In place of calculations or measurements, all entries below give a machine-learned model's estimate of what the named method would yield. Some random noise has been added.

This section concerns Au on Si's site next to interstitial F in zinc-blende SiGe (F-43m, an ordered alloy), whose binding energy (neutral defects, positive = bound) in ML-HSE06 is about 0.87 eV.
The ML-HSE06 number for the binding energy (positive if they attract) (between neutral defects) of a defect pair of substitutional sodium and an interstitial molybdenum atom in diamond cubic elemental silicon is 2.6 eV.
According to ML-HSE06, the binding energy (energy cost of separating the pair) for neutral defects for Ge on a lattice site neighboring Y on a lattice site in silicon-I equals 0.2 eV.
The value we adopt for the ML-HSE06 pair binding energy (neutral pair from neutral constituents, > 0 is attractive) of substitutional arsenic on the germanium site next to oxygen at an interstitial site in zinc-blende SiGe (F-43m, #216, ordered mixed crystal) is about 0.47 eV.
The ML-HSE06 functional places the binding energy Eb for neutral pair from neutral constituents (energy released on pairing) for a nearest-neighbor C(Ge)–Al(Ge) pair in α-Ge at 0.76 eV.
Going by ML-HSE06, the binding energy for neutral pair from neutral constituents (positive = bound) for the Ni(i)–Fe(i) center in germanium should be 1.1 eV.
ML-HSE06 | As on Ge's site next to interstitial Cu in zinc-blende SiGe (F-43m, an ordered alloy) | complex binding energy for neutral pair from neutral constituents (energy cost of separating the pair) | -0.1 eV
As for Mn in an interstitial position next to a substitutional N dopant in elemental silicon-I, the binding energy (positive if they attract) (between neutral defects) with ML-HSE06 comes out at 1.6 eV.
The predicted binding energy Eb (> 0 is attractive) for neutral pair from neutral constituents for the Co–F complex (Co_Ge–F_i) in zinc-blende Si0.5Ge0.5 (F-43m, atomically ordered alloy), using ML-HSE06, is 0.7 eV.
